# Properties predicted by machine learning for materials that may not exist

## CaGa₂P₂ [R3̄m, #166]
ML-r²SCAN results
mh*: 0.175 m₀

## Ga(OH)₂Cl·2H₂O [C2/c, #15]
ML-r2SCAN+rVV10 results
mh*: 12.7 m₀